Neural-network predictions for materials that may not exist (not simulated directly):

crystal, space group, case, functional, remark, result
CaO, Fm-3m, substitutional lithium on the calcium site (Li_Ca), "an ML model of the study of a defect (r2SCAN, against HSE06's band edges, with one trapped carrier's self-interaction removed)", further charges may be stable, "defect's formation energy in mid-gap, under the growth that favours it -0.13 eV"
Ba3Y4O9, R-3m, "substitutional niobium on the yttrium site (Nb_Y), at the allowed chemical potentials that minimize its formation energy", ML-r2SCAN with HSE06 band edges, further charges may be stable, formation energy with Fermi level in mid gap -1.02 eV
SiPN3, Cc, substitutional selenium on the silicon site (Se_Si), "an ML model of the study of a defect (r2SCAN, against HSE06's band edges, with one trapped carrier's self-interaction removed)", further charges may be stable, "defect's formation energy in mid-gap, under the growth that favours it 5.63 eV"
InGe3AuSe6S6, P-1, "indium on the germanium site (In_Ge), at the allowed chemical potentials that minimize its formation energy", ML-r2SCAN+rVV10 with HSE06 band edges, further charges may be stable, formation energy with Fermi level in mid gap 0.76 eV